Properties predicted by machine learning for materials that may not exist:

* GaAs1−xPx (x = 0.6875)/InxGa1−xP (x = 0.25) interface on a (001) AlAs substrate: ML-HSE06 with spin–orbit coupling (remark: this method failed a lab check) electron barrier from the first layer into the second 0.1 eV
* Hf5Ge3/AlN(10-10): ML-r2SCAN interface energy 2.0 J/m²
* CsRbSb2O4 (C2, #5): ML-DD-RSH-CAM with spin-orbit coupling predicted band gap 4.9 eV
* La2Ni2GeAs (P2/m, #10): ML-r2SCAN shear modulus 36 GPa
* silicon monoarsenide (Cmc21, #36): ML-r2SCAN+rVV10 shear modulus 22 GPa
* KTa0.5Sb0.5O3/KTa0.5Nb0.5O3 on NdScO3(001): an ML model of a dielectric-dependent hybrid with spin–orbit coupling (remark: this method failed a lab check) hole barrier from the first layer into the second -0.4 eV
* Cd2GdWO6 (P21/c, #14), neutral oxygen monovacancy (VO), O-rich: ML-r2SCAN defect formation energy 4.7 eV
* amorphous Fe25Ni44B26Bi5: ML-r2SCAN (remark: a learned potential made the glass; the modulus is about 15% above a fully relaxed glass's) Young's modulus 135 GPa
* RbKPuCl6 (P-31c, #163): ML-r2SCAN+rVV10 mean lattice thermal conductivity with one isotope of each element at 300 K by the Boltzmann equation in r2SCAN 0.5 W/(m K)
* Na2ZnSn (P4/mbm, #127): ML-r2SCAN plasma frequency 2.9 eV
* La8Co2In (C2/m, #12): ML-r2SCAN plasma frequency 2.1 eV
* amorphous Y59La26Si15 oxide: ML-r2SCAN+rVV10 (remark: a learned potential made the glass) density 5.2 g/cm³